Calculated results with some random noise added

α-quartz SiO2, vacancy on the Si sublattice and a single H interstitial side by side | approximate HSE06 | binding energy (positive if they attract) (between neutral defects) 4.72 eV
4H-SiC in P63mc, Be_Si-P_C complex | approximate HSE06 | energy gain upon Be_Si(0) + P_C(+1) → Be_Si–P_C(+1) 1.21 eV
HfZrO4 in Pc, La on Zr's site next to W on Hf's site, an ordered alloy | approximate HSE06 (remark: some electrons of La_Zr–W_Hf(-4) may be the host's own; some electrons of W_Hf(-3) may be the host's own) | association energy for La_Zr(-1) + W_Hf(-3) → La_Zr–W_Hf(-4) -0.16 eV
cubic Y2O3, Si occupying one Y site with Al at a site normally held by Y as its nearest neighbour | approximate HSE06 | binding energy (positive if they attract) (between neutral defects) 0.56 eV